Values estimated by a neural network for possibly hypothetical materials:

When the interface between Ni(111) and NiGe(111) (MnP structure) is calculated with ML-r2SCAN+rVV10 (remark: this method failed a lab check), the interfacial cleavage energy is 3.34 J m-2.